Machine-learning estimates, not calculations

Within ML-predicted r2SCAN+rVV10, P63/mmc WS2(0001)/P-3m1 CaO2H2(0001) is found to have an ideal work of separation of 0.28 J/m^2.